- PtIn2GeS5 (space group P-1, #2), neutral vacancy on the Pt sublattice, Pt-rich growth conditions: ML-r²SCAN+rVV10 defect formation energy 1.29 eV
- Ga0.5625In0.4375As/Al0.375Ga0.625As0.1875Sb0.8125 heterostructure grown on Ge(110): ML-HSE06 with spin–orbit coupling (remark: this method failed a lab check) hole barrier from the first layer into the second -0.65 eV